Estimates for ideal, clean interfaces

fcc Ag(100)/cubic ScPd3(100) interface
functional: surrogate r2SCAN+rVV10
work of separation W_sep: 3.27 J/m^2

Pt(001) bonded to B-ended CuAl2-type W2B(001)
functional: surrogate r2SCAN+rVV10
remark: this method has passed no lab check, and failed one on pairs that react
work of separation W_sep: 4.87 J/m^2

L12 NbIr3(111)/GaSe(0001) (P63/mmc) interface
functional: surrogate r2SCAN+rVV10
remark: this method failed a lab check: work of separation
work of separation W_sep: 1.16 J/m^2

cubic LaTe(100)/cubic Mg2Sn(110) interface
functional: surrogate r2SCAN+rVV10
remark: this method failed a lab check: work of separation
work of separation W_sep: 1.03 J/m^2

TaN(11-20) (P-62m)/orthorhombic Cu2SnTe3(010) interface
functional: surrogate r2SCAN+rVV10
work of separation W_sep: 0.69 J/m^2

cubic SrTl(110)/loellingite FeAs2(001) interface
functional: surrogate r2SCAN+rVV10
remark: this method failed a lab check: work of separation
work of separation W_sep: 1.78 J/m^2

Im-3m Fe(111) on Fm-3m LiF(100)
functional: surrogate r2SCAN+rVV10
remark: this method failed a lab check: work of separation
work of separation W_sep: 0.39 J/m^2

cubic PrB6(111)/cubic RbH(100) interface
functional: surrogate r2SCAN+rVV10
remark: this method failed a lab check: work of separation
work of separation W_sep: 0.52 J/m^2

α-BiTaO4(010)/cubic BaSnO3(110) interface
functional: surrogate r2SCAN+rVV10
work of separation W_sep: 0.88 J/m^2

tetragonal Zr5Te4(100)/monoclinic Cu2SiSe3(010) interface
functional: surrogate r2SCAN+rVV10
remark: this method failed a lab check: work of separation
work of separation W_sep: 1.03 J/m^2

trigonal HfTe2(0001)/cubic YPt3(111) interface
functional: surrogate r2SCAN+rVV10
work of separation W_sep: 1.18 J/m^2

orthorhombic CoB(110)/cubic LiZn(100) interface
functional: surrogate r2SCAN+rVV10
work of separation W_sep: 3.06 J/m^2